Estimated by a model fitted to DFT

When the complex formed by an interstitial F atom and La on the Hf site (F$_{i}$–La$_{Hf}$) in hafnon (HfSiO$_4$) is calculated with estimated hybrid DFT (HSE06) (remark: shallow levels aren't counted), the trap level E$_t$ − E$_v$ (−/2−) is 2.05 eV.
We ran ML-hybrid DFT (HSE06) on P on O's site next to interstitial F in α-quartz SiO2 in P3221 (remark: shallow levels aren't counted) and found that its trap level E$_t$ − E$_v$ (2+/+) is 1.15 eV.
We ran estimated hybrid DFT (HSE06) on the complex formed by Mg on the In site and La on the In site (Mg$_{In}$–La$_{In}$) in bixbyite In$_2$O$_3$ in Ia$\bar{3}$ and found that its association energy (positive means attraction) for Fermi level at the host's own trapped hole's level is 0.4 eV.
When the complex formed by Mg on the In site and As on the Zn site (Mg$_{In}$–As$_{Zn}$) in monoclinic InGaZnO$_4$ in P2/m (ordered arrangement of the alloy atoms) is calculated with ML-estimated hybrid DFT (HSE06), the association energy (positive means attraction) for E$_F$ at the CBM is 0.38 eV.
We ran estimated hybrid DFT (HSE06) on the complex formed by a Ga self-interstitial and Cd on the Ga site (Ga$_{i}$–Cd$_{Ga}$) in monoclinic Ga$_2$O$_3$ and found that its association energy (positive means attraction) for Cd$_{Ga}^{-}$ + Ga$_{i}^{3+}$ → (Cd$_{Ga}$-Ga$_{i}$)$^{2+}$ is 1.81 eV.
We ran ML-hybrid DFT (HSE06) on Al on Hf's site next to As on Hf's site in HfO2 in Pca21 (remark: shallow levels aren't counted) and found that its trap level E$_t$ − E$_v$ (0/2−) is 3.53 eV.
We ran ML-predicted hybrid DFT (HSE06) on the complex formed by Sn on the Si site and Be on the Si site (Sn$_{Si}$–Be$_{Si}$) in 4H-SiC in P6$_3$mc (remark: shallow levels aren't counted) and found that its trap level E$_t$ − E$_v$ (−/2−) is 1.19 eV.
When the complex formed by Si on the Al site and Ba on the La site (Si$_{Al}$–Ba$_{La}$) in rhombohedral LaAlO$_3$ in R$\bar{3}$c is calculated with ML-predicted hybrid DFT (HSE06) (remark: shallow levels aren't counted), the trap level E$_t$ − E$_v$ (2+/+) is 0.08 eV.
We ran ML-hybrid DFT (HSE06) on the complex formed by Hf on the W site and Cu on the W site (Hf$_{W}$–Cu$_{W}$) in tungstenite (WS$_2$) in P6$_3$/mmc (remark: shallow levels aren't counted) and found that its trap level E$_t$ − E$_v$ (−/2−) is 0.67 eV.
We ran surrogate hybrid DFT (HSE06) on the complex formed by an interstitial Li atom and Lu on the Si site (Li$_{i}$–Lu$_{Si}$) in β-Si$_3$N$_4$ and found that its association energy (positive means attraction) for E$_F$ at the VBM is 0.38 eV.
When the complex formed by an interstitial C atom and Mg on the Ga site (C$_{i}$–Mg$_{Ga}$) in zinc blende GaAs in F$\bar{4}$3m is calculated with estimated hybrid DFT (HSE06), the association energy (positive means attraction) for E$_F$ at midgap is 0.42 eV.
We ran ML-predicted DFT (r2SCAN) on Si migration by the interstitial mechanism in C in Fd-3m (diamond-cubic, charge -2) and found that its migration barrier is 2.8 eV.
We ran ML-predicted hybrid DFT (HSE06) on the complex formed by a substitutional Ag atom and a substitutional Ag atom (Ag$_{Si}$–Ag$_{Si}$) in diamond cubic Si in Fd$\bar{3}$m (remark: shallow levels aren't counted) and found that its donor ionization energy (+/0) is 1.06 eV.
When the complex formed by Mg on the Al site and Ba on the Al site (Mg$_{Al}$–Ba$_{Al}$) in theta-Al$_2$O$_3$ is calculated with estimated hybrid DFT (HSE06), the association energy (positive means attraction) for Ba$_{Al}^{-}$ + Mg$_{Al}^{-}$ → (Ba$_{Al}$-Mg$_{Al}$)$^{2-}$ is -0.39 eV.
When the complex formed by In on the Ga site and Hf on the Ga site (In$_{Ga}$–Hf$_{Ga}$) in wurtzite GaN is calculated with ML-hybrid DFT (HSE06), the association energy (positive means attraction) for E$_F$ at the CBM is 0.02 eV.
When the complex formed by an interstitial Li atom and Mo on the W site (Li$_{i}$–Mo$_{W}$) in 2H-WSe$_2$ is calculated with ML-predicted hybrid DFT (HSE06), the association energy (positive means attraction) for neutral pair from neutral constituents is -0.12 eV.